{"compound": "orthorhombic V5Ga3Fe6Co12W10", "space_group": "Immm", "method": "ML-r²SCAN", "minimum plasma frequency [eV]": 1.78}
{"compound": "orthorhombic Rb2AsTe2", "space_group": "Pnma", "method": "ML-r2SCAN+SOC", "electronic band gap at the r2SCAN+SOC level [eV]": 1.28}
{"compound": "monoclinic La3Re2O10", "space_group": "C2/m", "method": "ML-r²SCAN", "specific heat at constant volume at 298 K [J g⁻¹ K⁻¹]": 0.306}
{"compound": "amorphous 57.8HfO2–15.6Ta2O5–26.6SiO2 (mol%)", "method": "ML-r2SCAN with HSE06's shift", "remark": "a learned potential made the glass; this method failed a lab check", "refractive index at 633 nm": 1.948}
{"compound": "tetragonal SrSn3Se4", "space_group": "P4/mmm", "method": "ML-r2SCAN+SOC", "linear spin-splitting coefficient of the conduction band [eV Å]": 0.0000}
{"compound": "monoclinic La2Pd6SnTa", "space_group": "C2/m", "method": "ML-r²SCAN", "volume-normalized absorption cross section of a small nanosphere in water (700–1350 nm) [μm²/μm³]": 5.50}
{"compound": "monoclinic SnTeS", "space_group": "P2_1/c", "method": "ML-DD-r2SCANH with spin-orbit coupling", "DD-r2SCANH minimum direct gap minus fundamental gap [eV]": 0.157}
{"compound": "trigonal SrMnSbO6", "space_group": "P312", "method": "ML-r2SCAN+U", "ε2^inter(2 eV)": 0.505}
{"compound": "tetragonal AgBeHgSnTe4", "space_group": "I-4", "system": "at T = 300 K", "method": "ML-r2SCAN+rVV10", "specific-heat-weighted anharmonic phonon linewidth in percent of frequency": 4.07}
{"compound": "rhombohedral Ni3Tl", "space_group": "R-3m", "method": "ML-r²SCAN", "R(650 nm) [%]": 63.1}
{"compound": "trigonal Ag2GaCrO4", "space_group": "P-3m1", "method": "ML-r2SCAN+U", "vibrational contribution to the free energy at 600 K [meV atom⁻¹]": -58}
{"compound": "P-3m1 TiSe2(0001) on R-3 ZnGeO3(0001)", "method": "ML-r2SCAN+rVV10", "interface dipole Δ [eV]": -0.49}
{"compound": "rhombohedral Zn3Co7Ga2", "space_group": "R-3m", "method": "ML-r²SCAN", "DOS(EF) [per eV per atom]": 0.492}
{"compound": "Mg6TlInBi4", "space_group": "Pm-3n", "method": "ML-r2SCAN+rVV10", "cell volume per atom [Å³/atom]": 26.7}
{"compound": "MgAgAl2", "space_group": "P-3m1", "method": "ML-r²SCAN", "electronic DOS g(EF) [per eV per atom]": 0.285}
{"compound": "tetragonal Y6ScSn", "space_group": "P4/mmm", "method": "ML-r²SCAN", "ρ0λ along the best axis [×10⁻¹⁶ Ω m²]": 27.5}
{"compound": "rhombohedral Sr2TiRuSn6", "space_group": "R-3m", "method": "ML-r²SCAN", "ρ0λ product [×10⁻¹⁶ Ω m²]": 39.1}
{"compound": "orthorhombic BaCu4O5", "space_group": "Pmma", "method": "ML-r²SCAN", "largest local moment [Bohr magnetons]": 0.53}
{"compound": "monoclinic NaKFe2Cl8", "space_group": "C2/m", "method": "ML-r2SCAN+U+rVV10", "energy offset ΔE to the next same-spin valence band [eV]": 0.012}
{"compound": "tetragonal La2CoAu3Al4", "space_group": "P-4m2", "method": "ML-r²SCAN", "R_min at the reflectivity dip [%]": 47.6}
{"compound": "rhombohedral RbErS2", "space_group": "R-3m", "method": "ML-r2SCAN+rVV10", "remark": "4f levels left out", "predicted dE_g/d ln V [eV]": 2.32}
{"compound": "orthorhombic V4Hg5Sb6F60", "space_group": "Pnn2", "method": "ML-r2SCAN+rVV10 and r2SCAN", "maximum energy harvesting figure of merit [GPa]": 0.34}
{"compound": "cubic Sc4Pd7Ga6", "space_group": "Im-3m", "method": "ML-r²SCAN", "αs (opaque sample) [%]": 40.2}
{"compound": "tetragonal CsCuAs2", "space_group": "P4/nmm", "method": "ML-r2SCAN+rVV10", "total DOS at the Fermi energy calculated with SOC [per eV per atom]": 0.462}
{"compound": "tetragonal Y2MgIn", "space_group": "P4/mmm", "method": "ML-r²SCAN", "average speed of sound [km/s]": 2.85}
{"compound": "ScIrAl", "space_group": "C2/m", "method": "ML-r²SCAN", "compressional wave velocity [km/s]": 4.98}
{"compound": "hexagonal BiTeF", "space_group": "P6_3mc", "method": "ML-r2SCAN+rVV10", "pressure coefficient of the band gap dE_g/dP [meV/GPa]": -67}
{"compound": "trigonal Ba2SrMg6As6", "space_group": "P-3c1", "method": "ML-r2SCAN+rVV10 and r2SCAN", "polaron effective mass mp* (holes) [m₀]": 0.62}
{"compound": "RbLuO2 (10-14) on a La2TiO5 (001) substrate", "method": "ML-r2SCAN+rVV10 with HSE06 band edges", "CBO (RbLuO2 − La2TiO5) [eV]": 0.53}
{"compound": "orthorhombic BaSiN2", "space_group": "Cmce", "system": "C_N center, defect formation energy minimized over growth conditions", "method": "ML-r2SCAN with HSE06 band edges", "remark": "further charges may be stable", "E_f(q = -1, EF = E_VBM) [eV]": 3.18}
{"compound": "orthorhombic CaY2Ga", "space_group": "Immm", "method": "ML-r²SCAN", "position of the lowest plasmon resonance [eV]": 11.9}
{"compound": "CaNi4Ga4", "space_group": "C2/m", "method": "ML-r²SCAN", "position of the lowest plasmon resonance [eV]": 14.2}